ML estimates for materials that may not exist

tetragonal LaPuCd₂Sb₂O₂ [#99], (1 1 0) face by ML-DFT-r2SCAN -> ionization potential 3.65 eV
rhombohedral KSmSe₂ [#166], (101̄7) face by ML-DFT-r2SCAN (remark: 4f levels left out) -> ionization potential 4.74 eV